Cu5Ir4Ni5Ru2 (space group R3m) was studied in ML-r2SCAN meta-GGA, where its bare Drude plasma energy equals 4.12 eV.

AgCd5MgPt4Zn (space group P-62m) was studied in ML-r2SCAN meta-GGA, where its bare Drude plasma energy equals 5.86 eV.

Within ML-r2SCAN meta-GGA, AlZn2Zr3 (space group Cmmm) is found to have a bare Drude plasma energy of 3.33 eV.

LuPbPd (space group P-62m) was studied in ML-r2SCAN meta-GGA, where its bare Drude plasma energy equals 3.32 eV.